Approximate values from a learned model for possibly hypothetical materials (not calculations):

amorphous Si42Mo36Ba22 oxide was studied in ML-r2SCAN+rVV10 (remark: a learned potential made the glass), where its dens. equals 4.10 g/cm3. non-crystalline Si₆Sb₁₈Te₆₁S₁₅ was studied in ML-r2SCAN+rVV10 (remark: a learned potential made the glass), where its dens. equals 5.18 g/cm3. non-crystalline 78.7SiO₂·14.9MgO·6.4Y₂O₃ was studied in ML-r2SCAN+rVV10 (remark: a learned potential made the glass), where its dens. equals 2.76 g/cm3. Within ML-r2SCAN+rVV10, amorphous Se69Nb25Bi6 oxide (remark: a learned potential made the glass) is found to have a dens. of 4.57 g/cm3. Within ML-r2SCAN+rVV10, non-crystalline (TiO₂)₀.₃₅(TeO₂)₀.₃₄(GeO₂)₀.₃₁ (remark: a learned potential made the glass) is found to have a dens. of 4.53 g/cm3. non-crystalline Si₀.₅₆Sr₀.₂₄La₀.₂O₁.₁₆₆N₀.₃₂₉ was studied in ML-r2SCAN+rVV10 (remark: a learned potential made the glass), where its dens. equals 4.06 g/cm3. non-crystalline (HfO₂)₀.₇₇₆(MgO)₀.₁₅₃(SiO₂)₀.₀₅₁(Al₂O₃)₀.₀₂ was studied in ML-r2SCAN+rVV10 (remark: a learned potential made the glass), where its dens. equals 8.32 g/cm3. Within ML-r2SCAN+rVV10, non-crystalline (BaO)₀.₇₉₂(ZrO₂)₀.₁₀₂(SiO₂)₀.₀₉₁(Ta₂O₅)₀.₀₁₅ (remark: a learned potential made the glass) is found to have a dens. of 5.42 g/cm3. Within ML-r2SCAN+rVV10, amorphous Sn75Ge25 oxide (remark: a learned potential made the glass) is found to have a dens. of 6.02 g/cm3. non-crystalline 55SiO₂·25La₂O₃·20CaO was studied in ML-r2SCAN+rVV10 (remark: a learned potential made the glass), where its dens. equals 4.38 g/cm3. Within ML-r2SCAN+rVV10, non-crystalline Nb₂₁Y₆Te₇₃ (remark: a learned potential made the glass) is found to have a dens. of 5.58 g/cm3. amorphous Ta85Ge15 oxide was studied in ML-r2SCAN+rVV10 (remark: a learned potential made the glass), where its dens. equals 6.99 g/cm3. non-crystalline Sb₅₉Se₁₃S₂₈ was studied in ML-r2SCAN+rVV10 (remark: a learned potential made the glass), where its dens. equals 5.11 g/cm3. Within ML-r2SCAN+rVV10, amorphous Nb57Ta28La8Sb7 oxide (remark: a learned potential made the glass) is found to have a dens. of 5.41 g/cm3. non-crystalline Ga₄₀Ge₁₇Se₄₃ was studied in ML-r2SCAN+rVV10 (remark: a learned potential made the glass), where its dens. equals 4.96 g/cm3. Within ML-r2SCAN+rVV10, non-crystalline Y₀.₆₉Ti₀.₃₁O₀.₅₀₉N₀.₇₆₄ (remark: a learned potential made the glass) is found to have a dens. of 4.83 g/cm3. Within ML-r2SCAN+rVV10, non-crystalline 31.7Y₂O₃·59.2SiO₂·9.2La₂O₃ (remark: a learned potential made the glass) is found to have a dens. of 4.37 g/cm3. Within ML-r2SCAN+rVV10, non-crystalline P₆₆Se₂₈S₆ (remark: a learned potential made the glass) is found to have a dens. of 3.04 g/cm3. non-crystalline Al₀.₄₄Te₀.₄₂Zr₀.₁₄O₁.₃₃₉N₀.₂₉₄ was studied in ML-r2SCAN+rVV10 (remark: a learned potential made the glass), where its dens. equals 4.72 g/cm3. amorphous Ge28Sb24Te31Se17 was studied in ML-r2SCAN+rVV10 (remark: a learned potential made the glass), where its dens. equals 5.50 g/cm3. non-crystalline Si₆₇Se₁₆S₁₇ was studied in ML-r2SCAN+rVV10 (remark: a learned potential made the glass), where its dens. equals 2.79 g/cm3. non-crystalline 64.3In₂O₃·26.1SnO₂·9.6Li₂O was studied in ML-r2SCAN+rVV10 (remark: a learned potential made the glass), where its dens. equals 6.59 g/cm3. Within ML-r2SCAN+rVV10, non-crystalline 81.7HfO₂·18.3Y₂O₃ (remark: a learned potential made the glass) is found to have a dens. of 8.22 g/cm3. a-Al₇₀Co₁₇Y₁₃ was studied in ML-r2SCAN (remark: a learned potential made the glass), where its dens. equals 4.05 g/cm3.